Machine-learning estimates for real and hypothetical materials.

CuC₄ONH₇Cl (space group #12) was studied in ML-r2SCAN+rVV10 and r2SCAN, where its average ħω_LO equals 32.4 meV.
Within ML-r2SCAN, Hf₄GaIn₂S (hafnium gallium indium sulfide) (space group #187) is found to have an Im ε_inter at ħω = 1 eV of 30.8.
Within ML-r2SCAN, the Ca-Pt-Pd-In compound Ca₂Pt₃Pd₄In (space group #115) is found to have an elastic stiffness constant C12 of 101 GPa.
FeCoRuIn (space group F-43m) was studied in ML-r2SCAN, where its unscreened Drude plasma frequency ħω_p equals 4.53 eV.